Estimates for ideal, clean interfaces

Formula	Functional	Remark	Work of separation [J/m²]
Im-3m Na(100) on Fm-3m NiSi2(110)	estimated r2SCAN+rVV10	-	1.3
film of BaZrO3 (100) on ZrCl2 (0001)	estimated r2SCAN+rVV10	-	0.3
film of YNi2 (100) on TbAs (100)	estimated r2SCAN+rVV10	-	2.2
film of CuPN2 (101) on OsAl2 (001)	estimated r2SCAN+rVV10	-	3.3
film of YPt2 (100) on Cu3TaSe4 (110)	estimated r2SCAN+rVV10	this method failed a lab check: work of separation	1.7
film of MoN (10-10) on Ge (100)	estimated r2SCAN+rVV10	this method failed a lab check: work of separation	2.1
film of YPt3 (100) on Ba2ZrO4 (001)	estimated r2SCAN+rVV10	this method failed a lab check: work of separation	1.9
film of MgGeN2 (010) on WSe2 (0001)	estimated r2SCAN+rVV10	-	0.4
film of YGe (111) on Li2S (111)	estimated r2SCAN+rVV10	this method failed a lab check: work of separation	0.6
film of Bi2MoO6 (110) on BeAl2O4 (100)	estimated r2SCAN+rVV10	-	1.7
film of body-centered cubic W (110) on GdNbO4 (010)	estimated r2SCAN+rVV10	this method failed a lab check: work of separation	1.6
film of Li2PdO2 (001) on hexagonal ZnS (10-10)	estimated r2SCAN+rVV10	-	0.5
W (110) bonded to B-terminated aluminium diboride-structured VB2 (0001)	estimated r2SCAN+rVV10	this method has passed no lab check, and failed one on pairs that react	5.6
film of Ni3Sn4 (100) on LiC (101)	estimated r2SCAN+rVV10	this method failed a lab check: work of separation	1.4
film of WC (11-20) on Hf (0001)	estimated r2SCAN+rVV10	-	5
film of Pm (0001) on K2Se3 (110)	estimated r2SCAN+rVV10	this method failed a lab check: work of separation	2.1